Surrogate-model predictions for materials that may not exist (not simulated directly):

formula & space group & functional & hole polaron mass [m_e] \\
\hline
Y$_2$BaTe$_4$ & Pnma & ML-r²SCAN & 0.7 \\
MgCsSe$_3$ & P-1 & ML-r²SCAN+rVV10 and r²SCAN & 2.7 \\
ordered RaSe$_{0.25}$S$_{0.75}$ & Cmmm & ML-r²SCAN+rVV10 and r²SCAN & 1.9 \\
zinc diphosphide & Pna2$_1$ & ML-r²SCAN & 0.5 \\
barium orthotitanate & Fmm2 & ML-r²SCAN & 7 \\
Ti$_3$Zn$_2$O$_8$ & C2/m & ML-r²SCAN & 5 \\
BiKAs$_2$S$_6$ & P2$_1$ & ML-r²SCAN & 3.6 \\
Lu$_2$BaO$_4$ & Pnma & ML-r²SCAN & 6 \\
Ga$_3$CrScTb$_2$O$_9$ & Pbca & ML-r²SCAN & 11 \\
Sr2Zn2O2TeS & P3m1 & ML-r²SCAN & 1.5 \\
Sc$_5$Bi$_3$Se$_{12}$ & C2/m & ML-r²SCAN & 0.7 \\
US4Cl & R3 & ML-r²SCAN+rVV10 and r²SCAN & 5 \\
Ba3Sn2P4 & C2/c & ML-r²SCAN+rVV10 and r²SCAN & 1.0 \\
ZnCdSSe & I2$_1$2$_1$2$_1$ & ML-r²SCAN+rVV10 and r²SCAN & 0.7 \\
Al$_2$Cd$_2$Se$_3$S$_2$ & P-3m1 & ML-r²SCAN+rVV10 and r²SCAN & 2.4 \\
HgMgY$_4$O$_8$ & Pm-3m & ML-r²SCAN+rVV10 and r²SCAN & 3.7 \\
AlLiSi$_2$C$_3$ & P6$_3$/mmc & ML-r²SCAN & 1.3 \\
Ti$_2$BeO$_5$ & Cmcm & ML-r²SCAN & 3.3 \\
NbTl$_3$S$_4$ & I-43m & ML-r²SCAN+rVV10 and r²SCAN & 1.8 \\
Hf$_3$O$_3$N$_2$ & Cm & ML-r²SCAN & 3.5 \\
BaCr10S16 & P-1 & ML-r²SCAN+rVV10 and r²SCAN & 2.6 \\
TaHfBiO$_6$ & Pna2$_1$ & ML-r²SCAN & 4 \\
CdAg2Ge4S10 & Pmn21 & ML-r²SCAN+rVV10 and r²SCAN & 2.3 \\
Mg$_4$NaAs$_3$ & R-3m & ML-r²SCAN & 1.0 \\
LiCdGaS3 & Cm & ML-r²SCAN & 1.5 \\
Cu$_3$Ti$_2$YO$_6$ & R3 & ML-r²SCAN & 6 \\
calcium molybdate & Pbca & ML-r²SCAN & 13 \\
Bi$_8$Ag$_8$TeS$_7$O$_8$ & I-4 & ML-r²SCAN & 2.1 \\
HfAuNaO$_3$ & P2$_1$/c & ML-r²SCAN & 3.4 \\
Sr$_2$InBi$_3$Se$_8$ & C2/m & ML-r²SCAN+rVV10 and r²SCAN & 0.7 \\
NH4PO2 & P21/c & ML-r²SCAN+rVV10 and r²SCAN & 15 \\
FeAgGeSe$_4$ & I-4 & ML-r²SCAN+rVV10 and r²SCAN & 1.2 \\